# A fitted model's guesses for possibly hypothetical materials

When ordered Ga0.5In0.5Sb(001) [P-4m2] is calculated with ML-RPBE, the DFT-RPBE adsorption energy E_ads of N is 1.62 eV.
We ran ML-r²SCAN+rVV10 on K17La7PaS36Y10 [P2/m] and found that its electron effective mass m* is 1.17 m_e.
We ran ML-r2SCAN on MnSi2Ti2(101) [Immm] and found that its work function Φ is 3.99 eV.
When the litharge-structured tin monoxide (001)–barium (110) interface is calculated with ML-r²SCAN+rVV10 (remark: this method failed a lab check), the W_sep is 0.61 J/m².
When amorphous Si87N13 oxynitride with 31% N is calculated with ML-r²SCAN with HSE06's shift (remark: a learned potential made the glass; this method failed a lab check), the estimated band gap energy by the Tauc method is 5.23 eV.
We ran ML-r²SCAN+rVV10 on a bilayer of CaI2 (remark: this method failed a lab check) and found that its work of separation W_sep is 0.163 J/m².
We ran ML-HSE06 on Ca16Ge3MnP8Zn [P-1] and found that its estimated band-gap energy is 0.71 eV.
When Ni3O10Sr6(001) [Immm] is calculated with ML-r2SCAN, the work function Φ is 2.72 eV.
When the Sc5Sn3/germanium (111) contact is calculated with ML-r2SCAN, the specific interface energy γi is -0.31 J/m².
When C5Hf4Ta [P4/mmm] is calculated with ML-r2SCAN, the ΔEf is -1.01 eV atom⁻¹.
When nickel on the zinc site in zinc orthoarsenate (Zn3(AsO4)2) [P21/c] is calculated with ML-DD-RSH-CAM (remark: further charges may be stable), the (0/1+) level relative to the valence band maximum is 2.25 eV.
We ran ML-r²SCAN+rVV10 with HSE06 band edges on Fm-3m CsF(100) on I4/mmm Ba4Sb2O(001) and found that its VBO (CsF relative to Ba4Sb2O) is -5.57 eV.
When FIPbSSr [P4/nmm] is calculated with ML-r2SCAN, the mh* is 0.58 m_e.
We ran ML-r²SCAN+rVV10 on As5La [Immm] and found that its bulk modulus B0 is 62 GPa.
We ran ML-r²SCAN+rVV10 on a-Si28.6W3.5O67.8 (remark: a learned potential made the glass) and found that its formation energy is -2.86 eV atom⁻¹.
We ran ML-r²SCAN+D3 on non-crystalline As-S-Te (33 at.% S and 22 at.% Te, balance As) (remark: a learned potential made the glass) and found that its formation energy is 0.02 eV atom⁻¹.
We ran ML-r²SCAN+rVV10 on As3CsGe3(001) [Pnma] and found that its surface formation energy is 0.31 J/m².
We ran ML-r²SCAN+rVV10 with HSE06 band edges on an iron diarsenide (101)/strontium titanate (110) stack and found that its VBO (FeAs2 relative to SrTiO3) is 2.56 eV.
We ran ML-r2SCAN on As4Ga2MgSi(001) [I-42m] and found that its surface formation energy is 0.84 J/m².
We ran ML-r2SCAN on the a-Al2O3–Cu3Mo interface (remark: a learned potential made the glass) and found that its ideal work of separation with unrelaxed surfaces is 1.15 J/m².
We ran ML-r2SCAN on a-Co-Ni-B (29 at.% Ni and 20 at.% B, balance Co) (remark: a learned potential made the glass; the modulus is about 15% above a fully relaxed glass's) and found that its E-modulus is 158 GPa.
We ran ML-r²SCAN with HSE06 band edges on interstitial Cd in LiCdGaO3 [R-3m] (in the growth that favours it most) (remark: further charges may be stable) and found that its defect formation energy at mid-gap is 2.48 eV.
We ran ML-r²SCAN+rVV10 on Ba4Bi3KSr3Te3 [R3] and found that its bulk modulus B0 is 28.9 GPa.
We ran ML-r2SCAN on the (111) surface of Mg2Ge [Fm-3m] (from the bulk band edges) and found that its valence band maximum below the vacuum level is 3.21 eV.
We ran ML-r2SCAN on CoNiSn4Th3Y3 [Cmmm] and found that its ΔEf is -0.66 eV atom⁻¹.
When Hg solute in Ag at 600 K is calculated with ML-r2SCAN, the ΔG_seg (bulk → GB) is -0.13 eV.
When B3Co7Ni6 [P-6m2] is calculated with ML-r2SCAN, the estimated band-gap energy is 0.00 eV.
We ran ML-r2SCAN on amorphous Sb49Se48S3 (remark: a learned potential made the glass) and found that its static relative permittivity is 30.4.
We ran ML-HSE06 on antimony(III) oxyfluoride (SbOF) [P41] and found that its estimated band-gap energy is 4.60 eV.
We ran ML-r2SCAN on CaPdSi2 [R3m] and found that its plasma energy ħω_p is 4.99 eV.
We ran ML-r2SCAN on a neutral barium-site vacancy in BaO8S2Te [C2/m] (Ba-rich limit) and found that its E_f is 9.51 eV.
We ran ML-r2SCAN on Fe2O9W2 [P21/m] (remark: without LO-TO splitting) and found that its highest optical phonon frequency at Γ is 966 cm^-1.